# Predictions of a model fitted to DFT for possibly hypothetical materials

Sc2Nb2C3 (space group C2/m), (10-1) surface by ML-r²SCAN → surface energy 1.92 J/m2
La(111) on Nb2C(0001) (anti-CdI2 structure) by ML-r2SCAN+rVV10 (remark: this method failed a lab check) → ideal work of separation (W_sep) 2.96 J/m2
BaLa2Co2ThO8 (space group P4/nbm), (001) surface by ML-r²SCAN → VBM depth below vacuum 2.48 eV
Pnma Nb2C(100) on P63/mmc MoS2(0001) by ML-r2SCAN+rVV10 with HSE06 band edges (remark: this method failed a lab check) → electron injection barrier 0.54 eV
Sr2GaSbO6 (space group R-3), at 300 K by ML-r²SCAN → κL (isotopically pure) 2.74 W m-1 K-1
Al(111) (Fm-3m)/MgNb2O6(100) (Pbcn) interface, fit 2 by ML-r2SCAN+rVV10 (remark: this method failed a lab check) → separation work 1.01 J/m2
Y2AlO4Br (space group Cmcm) by ML-r²SCAN → E_form -3.47 eV atom⁻¹
TiTe28W3S4Cl20 (space group Cc), (011) surface by ML-r²SCAN → energy of oxygen adsorption with the regularized-restored SCAN (r²SCAN) functional 1.20 eV